All values below are estimates from a machine-learned model of what the named method would give, not calculations or measurements. Some random noise has been added.

For the minimum segregation energy (interface minus semiconductor interior, at the most favourable site) for the Ir/Si (110) heterointerface hosting the Mg-on-Si substitution (remark: an idealized interface), the surrogate DFT (r2SCAN) value is -3.65 eV.
The surrogate DFT (r2SCAN) interface segregation energy (referenced to the dopant inside the semiconductor, negative if the best interface site attracts it) for a single C atom replacing Ge at the interface of Ru₂Si on Ge (111) (remark: an idealized interface) is -0.4 eV.
In this work, the segregation energy (best interface site versus semiconductor bulk, negative values favour pile-up) for the TaSn₂/SiGe (100) interface with one N atom in place of a host Si atom (remark: an idealized interface) at the surrogate DFT (r2SCAN) level is -1.8 eV.
If you need the interfacial segregation energy (energy at the preferred interface site, taking the semiconductor interior as zero) for the Sc interstitial at the interface that Ge (100) forms with Ni₃Si (remark: an idealized interface), surrogate DFT (r2SCAN) gives about -2.7 eV.
